ML-r2SCAN with HSE06 band edges gives the point defect H_i in zinc selenogallate (I-4, No. 82) (in the growth limit that most favours this defect) (remark: further charges may be stable) a formation energy ΔEf with the Fermi level at the center of the bandgap of 1.60 eV. ML-r2SCAN+rVV10 predicts that SrHgSe2 (I-42d, No. 122) has a mh* of 0.91 m_0. ML-hybrid DFT (HSE06) predicts that Ba13TaCo2O18 (P-3m1, No. 164) has an estimated electronic band gap of 2.87 eV. ML-hybrid DFT (HSE06) gives the (001) surface of LiCoRuO4 (P4122) (from the bulk band edges) an ionisation energy of 5.89 eV. ML-r2SCAN+U and HSE06 predicts that NiSb2H8 (C2/c, No. 15) has a static k value of 7.0. ML-DFT (r2SCAN) predicts that Li2YPuTe4(001) surface (P2/m, No. 10) (from the bulk band edges) has an ionisation energy of 4.05 eV. ML-r2SCAN on a learned potential's paths predicts that Ca_i diffusion in calcium tungsten oxide (I4_1/a, No. 88) (ion charge: 2, path: the easiest) has a migration barrier of 0.48 eV. ML-DFT (r2SCAN) gives a film of La3Sn7 on Ge(111) a specific interface energy γi of 0.08 J m-2. ML-DFT (r2SCAN) predicts that the point defect V_La^× in La3Th (Pm-3m, No. 221) (in the lanthanum-rich limit) has a defect formation energy of 1.47 eV. ML-HSE06 with spin–orbit coupling gives the CdSSe (Se fraction 0.5625)/In0.3125Al0.6875As0.875P0.125 interface (substrate: InP(001)) (remark: this method failed a lab check) a valence band offset (CdS0.4375Se0.5625 relative to In0.3125Al0.6875As0.875P0.125) of -0.72 eV. ML-r2SCAN+rVV10 gives amorphous Te-H (19 at.% H, balance Te, ρ = 2.046 g/cm³) (remark: a learned potential made the glass) a per-atom formation energy of 0.16 eV/atom. ML-r2SCAN+rVV10 gives Bi(0001)/W2C(101) (remark: this method failed a lab check) an ideal work of separation of 1.67 J m-2. ML-r2SCAN+rVV10 with HSE06 band edges predicts that a tetragonal YSi2(001) contact on KAlF4(001) (remark: this method failed a lab check) has an n-type SBH of 5.41 eV. ML-r2SCAN+rVV10 gives the (331) surface of La2PtY (Fm-3m) an electron work function of 2.93 eV. ML-DFT (r2SCAN) predicts that mercury(I) molybdate(010) surface (C2/c, No. 15) has an ionisation energy of 6.99 eV. ML-DFT (r2SCAN) predicts that Ca2Y4Mg6NiAg11 (P-31m, No. 162) has a shear modulus G of 21.0 GPa.